Estimated by a model fitted to DFT

At the ML-predicted HSE06 level, Cr_i-O_i in Si (remark: shallow levels aren't counted) shows a (+/0) charge transition level above the VBM of 1.13 eV.